Within ML-r2SCAN+rVV10 with HSE06 band edges, I4/mmm Pt2Si(100) on Fm-3m SrS(100) (remark: this method failed a lab check) is found to have an E$_{c}$ − E$_{F}$ at the interface of 1.30 eV. Within ML-r2SCAN+rVV10 with HSE06 band edges, orthorhombic germanium monosulfide (100) covered by tetragonal SrGa$_{4}$(112) (remark: this method failed a lab check) is found to have an E$_{c}$ − E$_{F}$ at the interface of 0.61 eV. Within ML-r2SCAN+rVV10 with HSE06 band edges, tetragonal germanium dioxide (100) covered by cubic palladium(110), coincidence cell 3 (remark: this method failed a lab check) is found to have an E$_{c}$ − E$_{F}$ at the interface of 0.14 eV. trigonal Ge$_{2}$As$_{2}$Te$_{5}$(0001) covered by rhombohedral LiPb(01-12) was studied in ML-r2SCAN+rVV10 with HSE06 band edges (remark: this method failed a lab check), where its E$_{c}$ − E$_{F}$ at the interface equals -0.07 eV. Cmce Ga(111) on Pn-3m SiC2N4(111) was studied in ML-r2SCAN+rVV10 with HSE06 band edges (remark: this method failed a lab check), where its E$_{c}$ − E$_{F}$ at the interface equals 2.83 eV. Within ML-r2SCAN+rVV10 with HSE06 band edges, P4/mbm Mo3B2(110) on Fm-3m CeO2(110) (remark: this method failed a lab check) is found to have an E$_{c}$ − E$_{F}$ at the interface of 0.71 eV. trigonal SrMg$_{2}$N$_{2}$(0001) covered by tetragonal NbIr(101) was studied in ML-r2SCAN+rVV10 with HSE06 band edges (remark: this method failed a lab check), where its E$_{c}$ − E$_{F}$ at the interface equals 1.21 eV. Within ML-r2SCAN+rVV10 with HSE06 band edges, cubic aluminum antimonide (111)B covered by orthorhombic platinum silicide (011), coincidence cell 2 (remark: this method failed a lab check) is found to have an E$_{c}$ − E$_{F}$ at the interface of 1.02 eV. Within ML-r2SCAN+rVV10 with HSE06 band edges, orthorhombic silicon triboride (010) covered by hexagonal CoSn(20-21) (remark: this method failed a lab check) is found to have an E$_{c}$ − E$_{F}$ at the interface of 0.82 eV. Within ML-r2SCAN+rVV10 with HSE06 band edges, tetragonal CdZnTe$_{2}$(100) [zincblende (110)] covered by orthorhombic LaRh(010) (remark: this method failed a lab check) is found to have an E$_{c}$ − E$_{F}$ at the interface of 0.55 eV. Within ML-r2SCAN+rVV10 with HSE06 band edges, monoclinic magnesium metavanadate (001) covered by cubic niobium(111) (remark: this method failed a lab check) is found to have an E$_{c}$ − E$_{F}$ at the interface of 0.56 eV. Within ML-r2SCAN+rVV10 with HSE06 band edges, cubic ScNiBi(110) covered by cubic YbIn(110) (remark: this method failed a lab check) is found to have an E$_{c}$ − E$_{F}$ at the interface of 0.21 eV. Within ML-r2SCAN+rVV10 with HSE06 band edges, tetragonal Sr$_{3}$Ti$_{2}$O$_{7}$(001) covered by cubic tantalum(100) (remark: this method failed a lab check) is found to have an E$_{c}$ − E$_{F}$ at the interface of -0.03 eV. Within ML-r2SCAN+rVV10 with HSE06 band edges, R-3m Sb(0001) on C2/c Ta2O5(100) (remark: this method failed a lab check) is found to have an E$_{c}$ − E$_{F}$ at the interface of 0.47 eV. Within ML-r2SCAN+rVV10 with HSE06 band edges, Im-3m Ta(110) on P4/nmm LaCuOS(102) (remark: this method failed a lab check) is found to have an E$_{c}$ − E$_{F}$ at the interface of 1.13 eV. Within ML-r2SCAN+rVV10 with HSE06 band edges, hexagonal beryllium oxide (10-10) covered by orthorhombic Ru$_{5}$Si$_{3}$(100) (remark: this method failed a lab check) is found to have an E$_{c}$ − E$_{F}$ at the interface of 5.07 eV. orthorhombic antimony selenide (100) covered by orthorhombic nickel germanide (101) was studied in ML-r2SCAN+rVV10 with HSE06 band edges (remark: this method failed a lab check), where its E$_{c}$ − E$_{F}$ at the interface equals 0.49 eV. rhombohedral GST124(0001) covered by orthorhombic dicobalt silicide (100) was studied in ML-r2SCAN+rVV10 with HSE06 band edges (remark: this method failed a lab check), where its E$_{c}$ − E$_{F}$ at the interface equals 0.06 eV. Within ML-r2SCAN+rVV10 with HSE06 band edges, orthorhombic ScAlN$_{2}$(010) [wurtzite (10-10)] covered by cubic HoTl(100) (remark: this method failed a lab check; 4f levels left out) is found to have an E$_{c}$ − E$_{F}$ at the interface of 1.44 eV. hexagonal tungsten disulfide (0001) covered by cubic LaPd$_{3}$(111) was studied in ML-r2SCAN+rVV10 with HSE06 band edges (remark: this method failed a lab check), where its E$_{c}$ − E$_{F}$ at the interface equals 0.48 eV. Within ML-r2SCAN+rVV10 with HSE06 band edges, monoclinic lanthanum oxyorthosilicate (010) covered by hexagonal Hf$_{5}$Ge$_{3}$(0001) (remark: this method failed a lab check) is found to have an E$_{c}$ − E$_{F}$ at the interface of 1.48 eV. tetragonal Ba$_{4}$As$_{2}$O(001) covered by hexagonal Pd$_{2}$Ge(10-11) was studied in ML-r2SCAN+rVV10 with HSE06 band edges (remark: this method failed a lab check), where its E$_{c}$ − E$_{F}$ at the interface equals 0.45 eV. Im-3m Cs(111) on Fddd Ag2SeO4(001) was studied in ML-r2SCAN+rVV10 with HSE06 band edges (remark: this method failed a lab check), where its E$_{c}$ − E$_{F}$ at the interface equals 0.07 eV. Within ML-r2SCAN+rVV10 with HSE06 band edges, P4/mmm CuAu(001) on Pnma SrGd2O4(001) (remark: this method failed a lab check; 4f levels left out) is found to have an E$_{c}$ − E$_{F}$ at the interface of 1.62 eV.